Output of a DFT surrogate for real and hypothetical materials (not first-principles results):

[ML-RPBE] ZrIrIn [Cmcm], (130) surface: RPBE adsorption energy of H = -0.51 eV
[ML-DFT (r2SCAN)] (110) PdSbTe surface [P213, cubic]: fluorine adsorption energy calculated with the r²SCAN functional = -0.22 eV
[an ML model of the study of adsorption in HSE06+D4 (starting from r2SCAN's structures)] FeMg8 [I4/mmm], (103) surface: ΔE_ads of O (HSE06-D4) = -2.05 eV
[ML-RPBE] Sc3AuC [Pm-3m], (221) surface: RPBE adsorption energy of OOH = 1.44 eV